Si0.75Ge0.125Sn0.125/Si0.75Ge0.25 on Si0.25Ge0.75(001)
functional: ML-HSE06+SOC
remark: this method failed a lab check
VBM of Si0.75Ge0.125Sn0.125 relative to Si0.75Ge0.25: 0.09 eV

interface of InxGa1−xSb (x = 0.0625) with InxGa1−xAs (x = 0.875), coherently strained to (110)-oriented InP
functional: ML-HSE06+SOC
remark: this method failed a lab check
VBM of In0.0625Ga0.9375Sb relative to In0.875Ga0.125As: 0.77 eV

interface of InxGa1−xAs (x = 0.375) with AlxGa1−xAs (x = 0.5625), coherently strained to (001)-oriented InP
functional: ML-HSE06+SOC
remark: this method failed a lab check
VBM of In0.375Ga0.625As relative to Al0.5625Ga0.4375As: 0.19 eV

interface of In0.4375Ga0.5625As0.9375Sb0.0625 with In0.4375Al0.5Ga0.0625As, coherently strained to (110)-oriented InP
functional: ML-HSE06+SOC
remark: this method failed a lab check
VBM of In0.4375Ga0.5625As0.9375Sb0.0625 relative to In0.4375Al0.5Ga0.0625As: 0.34 eV

interface of InxGa1−xAs (x = 0.125) with Al0.625Ga0.375As0.4375Sb0.5625, coherently strained to (001)-oriented InAs
functional: ML-HSE06+SOC
remark: this method failed a lab check
VBM of In0.125Ga0.875As relative to Al0.625Ga0.375As0.4375Sb0.5625: 0.11 eV

interface of In0.5Al0.0625Ga0.4375As with AlAs1−xSbx (x = 0.875), coherently strained to (001)-oriented InP
functional: ML-HSE06+SOC
remark: this method failed a lab check
VBM of In0.5Al0.0625Ga0.4375As relative to AlAs0.125Sb0.875: -0.38 eV

interface of InxGa1−xP (x = 0.5625) with GaAs1−xPx (x = 0.25), coherently strained to (110)-oriented MgS0.5Te0.5
functional: ML-HSE06+SOC
remark: this method failed a lab check
VBM of In0.5625Ga0.4375P relative to GaAs0.75P0.25: -0.37 eV

interface of CdSe1−xTex (x = 0.875) with CdxMg1−xTe (x = 0.0625), coherently strained to (001)-oriented CdTe
functional: ML-HSE06+SOC
remark: this method failed a lab check
VBM of CdSe0.125Te0.875 relative to Cd0.0625Mg0.9375Te: 0.57 eV